Tl (0001)/arsenene monolayer junction by ML-r2SCAN+rVV10 with HSE06 band edges (remark: this method failed a lab check) -> n-type barrier height 0.49 eV
glassy Nb0.7Ti0.3O2.35 by ML-r2SCAN with HSE06's shift (remark: a learned potential made the glass; this method failed a lab check) -> predicted Tauc band gap 4.11 eV
VCo2Be (P4/m), (121) surface by ML-r²SCAN -> E_surf 2.80 J m-2
monolayer SnSe on IrO2(110) by ML-r2SCAN+rVV10 with HSE06 band edges (remark: this method failed a lab check) -> n-type barrier height 0.90 eV
SnCa gate electrode on HfSiO4 by ML-r²SCAN (remark: a learned potential made the glass) -> W_sep (unrelaxed) 1.79 J m-2
Sr3Ru2In3 (C2/m) by ML-r²SCAN -> Drude plasma energy ħΩ_p 2.92 eV
BaScSiO4F (C2/c) by ML-HSE06 -> predicted band gap Eg 6.33 eV
Al0.3125Ga0.6875Sb/In0.5625Ga0.4375As0.0625P0.9375 on GaAs(001) by ML-HSE06 + spin-orbit coupling (remark: this method failed a lab check) -> conduction-band edge of the second layer above that of the first layer -0.02 eV